Values estimated by a neural network (not simulated directly).

Crystal, Space group, Case, Method, Remark, Result
tetragonal Sn(110)/hexagonal BaAgP(10-10) stack, -, -, ML-r2SCAN+rVV10, this method failed a lab check, work of separation 0.9 J/m²
rubidium nickel hydride Rb2Ni2H5, No. 123, (001) facet, ML-RPBE, -, adsorption energy of OH by RPBE -0.2 eV
a-HfGeWSiOx (Hf:Ge:W:Si = 57:19:15:9), -, -, ML-r2SCAN+rVV10, a learned potential made the glass, formation energy -3.0 eV/atom
Fe-Ir compound Fe8Ir, No. 148, (10-17) facet, ML-r2SCAN, -, surface energy 2.6 J/m2
GaTe3Cl, Pmna, -, ML-r2SCAN+rVV10, without LO-TO splitting, highest zone-center phonon 272 cm-1
MgTi2Ga4NiO12, No. 3, (001) facet, an ML model of the study of adsorption in HSE06 (starting from r2SCAN's structures), -, adsorption energy of H by HSE06 0.1 eV
rubidium sodium iridium bromide Rb2NaIrBr6, No. 164, at 300 K, ML-r2SCAN+rVV10, -, isotopically pure lattice thermal conductivity 0.5 W/(m K)
lutetium nickel germanide LuNi2Ge2, No. 139, -, ML-r2SCAN+rVV10, -, plasma frequency 5.0 eV
Fr10Ca3V2CdS8Br12, No. 14, -, ML-r2SCAN+rVV10, -, hole mass 8 m_e
Li3Eu2CuGe2Se8, No. 2, -, ML-r2SCAN, -, bulk modulus 35 GPa
Sc-Ru-Au compound Sc2RuAu, No. 123, -, ML-r2SCAN, -, plasma frequency 5.3 eV
"amorphous SiO2/HfO2 interface with 3.6×10¹⁴ cations per cm² (50% P, 50% W) added as an oxide layer", -, -, ML-r2SCAN, a learned potential made the glass; this method failed a lab check; the HfO2 is largely crystalline, threshold shift -0.35 V